# Values estimated by a neural network for materials that may not exist (not simulated directly)

At the ML-r2SCAN level, Ba2PoO4 (I4/mmm) shows a CBM effective mass of 0.27 m_e. At the ML-r2SCAN level, Rh₄Ga₃Sn (I4/mmm) shows an enthalpy of formation of -0.6 eV atom⁻¹. According to ML-r2SCAN, melt-quenched amorphous B₀.₄₁Al₀.₂₅Ga₀.₁₈In₀.₁₆O₁.₅ (remark: a learned potential made the glass) has a dielectric constant κ (static) of 8. At the ML-HSE06 level, the (021) surface of HfMo₂O₈ (C2/c) (from the bulk band edges) shows an E_vac − E_VBM of 9.5 eV. According to ML-r2SCAN, melt-quenched amorphous SiO₂-ZrO₂-Al₂O₃ (41.5 mol% ZrO₂ and 3.6 mol% Al₂O₃, balance SiO₂) (remark: a learned potential made the glass) has a dielectric constant κ (static) of 9. At the ML-HSE06 + SOC level, an In₀.₂₅Ga₀.₇₅As₀.₅₆₂₅P₀.₄₃₇₅/Al₀.₉₃₇₅In₀.₀₆₂₅As heterostructure on InP(001) (remark: this method failed a lab check) shows a conduction band offset ΔE_c (positive if lower in In₀.₂₅Ga₀.₇₅As₀.₅₆₂₅P₀.₄₃₇₅) of 0.4 eV. At the ML-r2SCAN+rVV10 level, the (010) surface of In(SeH)Se (Cc) shows a surface energy σ of 0.4 J/m². At the ML-r2SCAN level, a neutral P vacancy in GaAlP2 (Pmc21) (P-rich) shows an E_form of 4.3 eV. According to ML-r2SCAN, Sc3C2B4N3 (R-3m) has a shear elastic modulus of 206 GPa. At the ML-r2SCAN level, one copper and one silicon atom with their lattice sites swapped in SrCu₂Si₂ (I4/mmm) (charge: 0) shows a formation energy of a close antisite pair of 0.9 eV. At the ML-r2SCAN with hybrid band edges level, amorphous Ti0.8Ga0.2O1.9 on monolayer WSe2 (remark: a learned potential made the glass; this method failed a lab check) shows an electron tunneling barrier of -0.2 eV. At the ML-r2SCAN+rVV10 level, melt-quenched amorphous Se₇₃Sn₁₅Te₁₂ (remark: a learned potential made the glass) shows a density of 4.7 g/cm³. At the ML-DD-RSH-CAM level, Mg on Ga's site in Ga3AlN4 (P-43m) (remark: further charges may be stable) shows an E(1+/0) - E_VBM of 0.3 eV. According to ML-r2SCAN, Gd(SO₄)Cl (P2₁/c) has a high-frequency relative permittivity of 3.2. At the ML-r2SCAN level, the (112̄0) surface of Sc₂WB₆ (P6₃/mmc) shows a vacuum work function of 4.2 eV. According to ML-HSE06, the point defect C_{O} in Na₂HgO₂ (I4/mmm) (remark: further charges may be stable) has an E(1+/0) - E_VBM of 1.5 eV.